Estimates for ideal, clean interfaces

Compound, Method, Remark, Ideal work of separation [J m⁻²]
tin(100) on a bismuth oxychloride (001) substrate, ML-r2SCAN+rVV10, this method failed a lab check: a work of adhesion's change between two substrates, 0.3
Pm-3m BaMoO3(100) on Fm-3m PbTe(100), ML-r2SCAN+rVV10, this method failed a lab check: work of separation, 0.9